Machine-learning estimates for possibly hypothetical materials (not calculations):

Task: estimate the ML-r2SCAN with HSE06 band edges result for Mo3Ge on GaN(0001) (remark: this method failed a lab check).
Answer: n-type Schottky barrier height 0.96 eV

Task: estimate the ML-r2SCAN+rVV10 result for the (110) surface plane of intermetallic Sc₆GaPd₅ in C2/m.
Answer: work function Φ 3.44 eV